Calculated results with some random noise added

formula & space group & case & functional & result \\
\hline
sapphire (Al$_2$O$_3$) & - & Hf–Ge complex (Hf$_{Al}$–Ge$_{Al}$) & approximate HSE06 & transition level ε(−1/−2) measured down from the CBM 1.01 eV \\
4H-SiC & P63mc & Si on C's site next to interstitial F & approximate HSE06 & transition level ε(+1/−1) measured down from the CBM 1.64 eV \\